Estimates, from a fitted model

ML-estimated Debye temperature [K]
Zn4Al3Er2N3 = 414
Re3Si6.89Ga0.11 = 557
Er2Si = 279
MnPN2Se8 (Pbca) = 167
NaLa2CuSe4 = 228
PtCuS2 = 255
CaP12Ru4 = 584
Cu3Te = 221
PdBiGdSr2 = 169
IrFe3Si (P2_13) = 357
Zn2Si = 413
Hf3MnFe8 = 385
Pt4Ce3Si4 = 250
LuGa2 = 282
Ru2BaC2 = 300
Mn2TlS2 = 201